Approximate values from a learned model for known or invented materials

Within ML-r2SCAN, NiBr2 (nickel(II) bromide) [Pbcn, orthorhombic] is found to have a refractive index anisotropy (Δn) of 0.23. Mg2Zn6Cr2ReO14 [P21/m] was studied in ML-HSE06, on the structure from r²SCAN, of the electrons alone, at long wavelengths, where its refractive index anisotropy (Δn) equals 0.14. Ag2Cu6Hg2O8Ti [Fddd, orthorhombic] was studied in ML-HSE06, where its refractive index anisotropy (Δn) equals 0.14. Within ML-HSE06, Ge2HN3 [Cmc2_1, orthorhombic] is found to have a refractive index anisotropy (Δn) of 0.06. silver molybdenum oxide (Ag3MoO4) [P2_1/c, monoclinic] was studied in ML-HSE06, where its refractive index anisotropy (Δn) equals 0.15. Within ML-HSE06, La(HCO2)3 (lanthanum formate) [R3m, rhombohedral] is found to have a refractive index anisotropy (Δn) of 0.02. Within ML-r2SCAN, lithium gold titanium oxide (LiAu3Ti2O6) [C2/m, monoclinic] is found to have a refractive index anisotropy (Δn) of 0.39. Ca(SeCN)2 [C2/c] was studied in ML-HSE06, where its refractive index anisotropy (Δn) equals 0.37. Within ML-PBE0, of the electrons alone, at long wavelengths, CoO6RaSrTa [F-43m, cubic] is found to have a refractive index anisotropy (Δn) of 0.00. Within ML-r2SCAN, SrCa2V2O8 [R-3] is found to have a refractive index anisotropy (Δn) of 0.01. Within ML-r²SCAN and r²SCAN+rVV10, AsMgSbSr2 [Cmc2_1, orthorhombic] is found to have a refractive index anisotropy (Δn) of 0.05. Within ML-r2SCAN, CsYZn4P10 [P-1] is found to have a refractive index anisotropy (Δn) of 0.21. rubidium tin arsenide (RbSn3As3) [P3m1, trigonal] was studied in ML-r2SCAN, where its refractive index anisotropy (Δn) equals 0.60. Zn2TiO4 (zinc orthotitanate) [R-3, rhombohedral] was studied in ML-r2SCAN, where its refractive index anisotropy (Δn) equals 0.03. Within ML-HSE06, BaLi2S4Si [I222, orthorhombic] is found to have a refractive index anisotropy (Δn) of 0.03. Within ML-r²SCAN, of the electrons alone, at long wavelengths, CsNbZnO4 [P-1] is found to have a refractive index anisotropy (Δn) of 0.05. AgInHfS4 [Imma] was studied in ML-r2SCAN, where its refractive index anisotropy (Δn) equals 0.13. cubic double perovskite CrO6Sr2Ta was studied in ML-r2SCAN, where its refractive index anisotropy (Δn) equals 0.00. Within ML-HSE06, on the structure from r²SCAN+U, of the electrons alone, at long wavelengths, GdO15TaV2W2 [P2_12_12, orthorhombic] is found to have a refractive index anisotropy (Δn) of 0.06. Within ML-PBE0, of the electrons alone, at long wavelengths, Ca12Al14O33 (C12A7) [I-4, tetragonal] is found to have a refractive index anisotropy (Δn) of 0.00. strontium gold oxide (SrAu2O4) [I4_1/a, tetragonal] was studied in ML-HSE06, where its refractive index anisotropy (Δn) equals 0.32. Within ML-HSE06, CuLu5Ni3O12Ti [R-3, rhombohedral] is found to have a refractive index anisotropy (Δn) of 0.06. Within ML-HSE06, Ca3Mg3O20Pb9Ta2 [Pmmm, orthorhombic] is found to have a refractive index anisotropy (Δn) of 0.06. Ba4Ge3O10 [P2/c, monoclinic] was studied in ML-HSE06, where its refractive index anisotropy (Δn) equals 0.02.